Rough figures, taken from calculations and perturbed at random

| crystal | space group | case | theory | remark | result |
|---|---|---|---|---|---|
| α-quartz SiO2 | P3221 | complex of a Ge atom occupying a Si site and P in place of one Si atom | approximate HSE06 | the host may rearrange around Ge_Si–P_Si(-1) | +1/-1 level below the conduction band minimum 2.48 eV |
| α-Al2O3 | - | C on Al's site next to C on Al's site | approximate HSE06 | C_Al–C_Al(-4) may not be converged; the host may rearrange around C_Al(-3) | fixed-charge binding energy for C_Al(-3) + C_Al(-1) → C_Al–C_Al(-4) 5.03 eV |
| Hf0.5Zr0.5O2 in hafnia's polar orthorhombic form, with Hf and Zr in alternate (001) planes | - | nearest-neighbor pair of a Ti atom occupying a Hf site and substitutional Mg on the Hf sublattice | approximate HSE06 | - | ε(-3/-4) referenced to the valence band edge 5.33 eV |
| 4H-SiC | - | 1NN complex of the O-on-C substitution with the Ti_Si substitutional defect | approximate HSE06 | - | location of ε(0/-1) above the valence band edge 2.41 eV |
| h-BN | P63/mmc | nearest-neighbor pair of N replacing a B atom and C substituting for B | approximate HSE06 | N_B(+2) may not be converged | binding energy (positive if they attract) (Fermi level at the valence band's top) -1.79 eV |
| Si2N2O | Cmc21 | N vacancy next to a Si vacancy | approximate HSE06 | v_N–v_Si can rearrange into a lower defect; v_N(0) can rearrange into a lower defect; v_N can rearrange into a lower defect; v_Si can rearrange into a lower defect | binding energy with pair and constituents neutral 4.79 eV |
| monoclinic HfO2 | - | nearest-neighbour pair of Sn on the Hf sublattice and the O monovacancy | approximate HSE06 | - | energy released by the reaction Sn_Hf(-2) + v_O(0) → Sn_Hf–v_O(-2) 1.29 eV |
| silicon | - | In_Si-O_i complex | approximate HSE06 | - | energy released by the reaction In_Si(0) + O_i(0) → In_Si–O_i(0) 0.48 eV |
| monoclinic ZrO2 | - | Sc replacing a Zr atom | approximate HSE06 | the host may rearrange around Sc_Zr(+1) | thermodynamic +1/0 level above the valence band 0.04 eV |
| wurtzite AlN | - | Ti on the Al sublattice paired with an interstitial H atom at nearest-neighbour distance | approximate HSE06 | - | energy released by the reaction Ti_Al(+1) + H_i(+1) → Ti_Al–H_i(+2) -0.73 eV |
| wurtzite GaN | P63mc | Mn_Ga substitution paired with tin replacing a gallium atom | approximate HSE06 | - | stabilization energy of the pair in Mn_Ga(0) + Sn_Ga(+1) → Mn_Ga–Sn_Ga(+1) 0.21 eV |
| A-type La2O3 | - | C on La's site | approximate HSE06 | a lower state of C_La(+2) may be missing; C_La can rearrange into a lower defect; the host may rearrange around C_La(+3) | position of the +3/+2 level above the VBM 0.09 eV |
| InGaZnO4 | P2/m | first-neighbour pair formed by one Ga atom in place of a host Zn atom and a vacant O site, an ordered alloy | approximate HSE06 | - | defect-pair binding energy for Ga_Zn(+1) + v_O(0) → Ga_Zn–v_O(+1) -0.39 eV |
| β-Ga2O3 | - | interstitial Cl atom carrying total charge +1 | approximate r2SCAN | - | migration enthalpy (along [0 1 0]) 0.06 eV |
| rutile SnO2 | - | Al on Sn's site next to N on O's site | approximate HSE06 | - | binding energy (positive if they attract) (Al_Sn(-1) + N_O(0) → Al_Sn–N_O(-1)) 0.06 eV |
| zinc-blende GaAs | - | As_Ga-Ga_As pair | approximate HSE06 | - | binding energy (positive if they attract) (As_Ga(0) + Ga_As(-2) → As_Ga–Ga_As(-2)) 1.75 eV |
| cubic Sc2O3 | - | nearest-neighbour pair of a vacancy left by a missing O atom and Al at a site normally held by Sc | approximate HSE06 | - | binding energy associated with Al_Sc(0) + v_O(+1) → Al_Sc–v_O(+1) 0.23 eV |
| C | Fd-3m | Si on C's site next to Sn on C's site | approximate HSE06 | - | (+1/0) level measured from the valence band maximum 1.65 eV |
| zinc-blende InP | - | Si on In's site next to a vacancy of P | approximate HSE06 | - | binding energy of the complex formed via Si_In(+1) + v_P(+2) → Si_In–v_P(+3) -1.09 eV |
| bixbyite In2O3 | - | nearest-neighbor pair of a zirconium atom occupying an indium site and carbon in place of one oxygen atom | approximate HSE06 | C_O–Zr_In(+7) may not be converged; C_O(+6) may not be converged | binding energy of the pair in charge state +7 -2.2 eV |
| rhombohedral LaAlO3 | R-3c | Al vacancy and one Si atom in place of a host Al atom side by side | approximate HSE06 | the host may rearrange around Si_Al–v_Al(+1) | location of ε(+1/-2) above the valence band edge 1.19 eV |
| anatase TiO2 | - | Al on Ti's site next to Nb on Ti's site | approximate HSE06 | the host may rearrange around Al_Ti–Nb_Ti(+2); the host may rearrange around Al_Ti(+1) | binding energy at E_F = the host's own trapped hole's level 0.06 eV |
| BeO | - | Ni_Be with a neighbouring V_Be, q = -2, wurtzite, unpaired electrons: 2 | approximate HSE06 | - | migration barrier (within the (0 0 1) plane) 1.67 eV |
| zinc-blende BAs | - | 1NN complex of one Si atom in place of a host As atom with a vacant B site | approximate HSE06 | - | (0/-1) level measured from the valence band maximum 0.65 eV |